# Output of a DFT surrogate for materials that may not exist (not calculations)

[ML-r²SCAN] AcCuC2 in Amm2: predicted band gap = 0.00 eV